Machine-learning estimates, not calculations

With surrogate r2SCAN+rVV10, we obtain for A15 W(111)/AcH2(111) a separation work of 3.03 J/m².

Calculations on Nb2AlC(0001)/Mo3Ge(100) with surrogate r2SCAN+rVV10 yield a separation work of 4.55 J/m².

Calculations on the Al(001)/Bi2O3(−101) interface with surrogate r2SCAN+rVV10 (remark: this method failed a lab check: a work of adhesion's change between two substrates) yield an ideal work of separation (W_sep) of 1.11 J/m².

Calculations on SrMg(100)/Sc2O2S(0001) with surrogate r2SCAN+rVV10 (remark: this method failed a lab check: work of separation) yield a separation work of 0.89 J/m².

With surrogate r2SCAN+rVV10, we obtain for Zr5Te4(100)/LuS(100) a separation work of 0.6 J/m².

Calculations on Pm-3m BaMoO3(110) on R-3m KLuS2(10-14) with surrogate r2SCAN+rVV10 (remark: this method failed a lab check: work of separation) yield a separation work of 0.97 J/m².

Calculations on Ru(10-11)/Ba2ZrS4(001) with surrogate r2SCAN+rVV10 (remark: this method failed a lab check: work of separation) yield a separation work of 2.04 J/m².

Calculations on P42/nmc ZrO2(001) on Fm-3m BaF2(111) with surrogate r2SCAN+rVV10 yield a separation work of 1.34 J/m².

Calculations on TaAs2(20-1)/CaCd2Sb2(10-11) with surrogate r2SCAN+rVV10 (remark: this method failed a lab check: work of separation) yield a separation work of 0.83 J/m².

With surrogate r2SCAN+rVV10, we obtain for the Zn(0001)/NiSi2(110) interface (remark: this method has passed no lab check, and failed one on pairs that react) an ideal work of separation (W_sep) of 1.7 J/m².

With surrogate r2SCAN+rVV10, we obtain for PtAl(111)/TaAs2(20-1) a separation work of 2.4 J/m².

Calculations on Er(10-10)/SrPd2(100) with surrogate r2SCAN+rVV10 yield a separation work of 2.95 J/m².